Predictions of a model fitted to DFT for known or invented materials:

ML-r2SCAN+rVV10 run on C16H14AlO8 (No. 15) finished: hydrostatic bulk modulus = 14 GPa
ML-DFT (r2SCAN) run on ZrNbFe2Pt2Al2 (No. 5) finished: hydrostatic bulk modulus = 166 GPa